According to ML-DFT-r2SCAN, Pd2Ga on BP(110) has an interface energy of 1.77 J/m².
According to ML-r2SCAN+rVV10, Ga₁₉S₅₄Se₁₅Si₁₂ glass (remark: a learned potential made the glass) has a formation energy of -0.50 eV/atom.
At the ML-DFT-r2SCAN level, the amorphous SiO₂/HfO₂ interface modified by an oxide layer of 50 at.% Mo and 50 at.% Pm on a cation basis (remark: a learned potential made the glass; this method failed a lab check; the HfO2 is largely crystalline) shows a threshold shift of -0.354 V.
According to ML-r2SCAN+rVV10, the (0 1 0) facet of CsTmHgTe₃ (No. 63) (from the bulk band edges) (remark: 4f levels left out) has an ionization energy of 2.69 eV.
According to ML-DFT-r2SCAN, the (3 1 0) facet of Ti₈Rh₇Al₁₅ (No. 44) has a surface energy of 2.09 J/m2.
According to ML-DFT-HSE06, CuCrTiO₄ (No. 8) has an electronic permittivity of 5.75.
According to ML-r2SCAN+rVV10, La₀.₃₅Hf₀.₃₃Zr₀.₂₁Nb₀.₁₁O₁.₈₈ glass (remark: a learned potential made the glass) has a formation energy of -3.65 eV/atom.
According to ML-DFT-r2SCAN, the (101̄0) facet of Ba(OH)Cl (No. 186) has an ionization energy of 6.18 eV.